1. Si2H10AlN (P21/c): ML-r2SCAN+rVV10 shifted to the HSE06 gap n at 589 nm 1.7
2. CuLi5O9Si3 (P2_1, No. 4): ML-r2SCAN+U+rVV10 magnetic moment per atom 0.00 μB per atom